| compound | symmetry | case | theory | remark | result |
|---|---|---|---|---|---|
| orthorhombic Li2SiS3(001) surface | #31 | from the bulk band edges | ML-DFT (r2SCAN) | - | E_vac − E_VBM 6.0 eV |
| tetragonal Ni4Pt(301) surface | #87 | - | ML-DFT (r2SCAN) | - | r²SCAN ΔE_ads(S) -2.1 eV |
| monoclinic Cs3Y4Si3Te12 | #15 | missing silicon atom | ML-r2SCAN with HSE06 band edges | further charges may be stable | acceptor level (0/−1) above Ev 0.9 eV |
| triclinic La15InSi24O72 | #1 | - | ML-DFT (r2SCAN) | - | effective mass (holes) 17 m_e |
| amorphous Ge16Al9Se75 | - | - | an ML model of a learned potential | - | ρ 3.9 g/cc |
| orthorhombic ZnSrO2 | #26 | - | ML-r2SCAN, without spin-orbit coupling, over all directions | - | electron band mass 0.4 m_e |
| tetragonal B2AsP | #115 | - | ML-r2SCAN, quasi-harmonic to first order | - | r2SCAN-calculated average linear thermal expansivity at room temperature 4 ppm/K |
| ML WSi2N4/NbS2 | - | - | ML-r2SCAN+rVV10 with HSE06 band edges | this method failed a lab check | Schottky barrier Φn 2.4 eV |
| orthorhombic TaW2C2N | #38 | - | ML-DFT (r2SCAN) | - | B0 366 GPa |
| hexagonal Rh3IrPtIn3 | #174 | - | ML-DFT (r2SCAN) | - | ΔEf -0.3 eV/atom |
| Au3Cu/GaN(10-10) interface | - | - | ML-r2SCAN with HSE06 band edges | this method failed a lab check | Schottky barrier Φn 1.4 eV |
| tetragonal AgTlCdSiTe4 | #82 | antisite silver on the cadmium sublattice | ML-r2SCAN+rVV10 with HSE06 band edges | further charges may be stable | acceptor level (0/−1) above Ev 0.0 eV |
| monoclinic SnGeTe2O2 | #4 | T = 300 K | ML-r2SCAN+rVV10 | - | lattice thermal conductivity κ_pure of isotopically pure material 2.2 W/(m K) |
| MgRhCoOs | F-43m | - | ML-DFT (r2SCAN) | - | G 82 GPa |
| orthorhombic TaNbCu2In2(011) surface | #38 | - | ML-DFT (r2SCAN) | - | surface energy σ 1.6 J/m^2 |
| Mn4Pd | I4/m | (100) surface | ML-DFT (r2SCAN) | - | surface energy σ 1.7 J/m^2 |